Learned estimates of DFT results for known or invented materials (not first-principles results)

| Formula | Theory | Remark | Mass per unit volume [g/cm3] |
|---|---|---|---|
| amorphous Hf₁₈.₇Zr₁₁.₂Bi₄.₁O₆₆ | ML-r²SCAN+rVV10 | a learned potential made the glass | 8.1 |
| amorphous gallium-germanium-selenium (18 at.% Ga, 34 at.% Ge and 48 at.% Se) | ML-r²SCAN+rVV10 | a learned potential made the glass | 4.9 |